Estimates, from a fitted model

Columns: ML-estimated electronic dielectric constant; ML-estimated bulk modulus [gigapascals]; ML-estimated Young's modulus [GPa]; ML-estimated Debye characteristic temperature [kelvin]
MgMo3O10 is 3.61 36 60 330
Eu2ZnO4 is 4.31 130 140 360
Dy2Zr2O7 is 4.23 170 230 520
Cr2PtO4 is 6.1 200 200 440
AlGe is 20.8 69 100 350
KGd3CoO3F6 is 2.93 100 120 360
ZnS0.973O0.027 is 5.1 79 90 340
BaCrGaO4 is 3.59 100 120 400
TmNbO4 is 4.55 180 170 430
Pb0.73Sn0.27Te (Fm-3m, No. 225) is 36.7 40 61 180
Al0.224La0.056In0.04Ga0.68N is 5.0 180 240 600
In0.95H3O0.05 is 4.21 14 23 220
BaLaAlO4 is 3.75 110 140 410
CrAgTe2 is 14.3 46 48 140
KZnCl3 is 2.68 17 23 200
Ce0.8La0.2O1.885 (Fm-3m, No. 225) is 5.3 190 200 440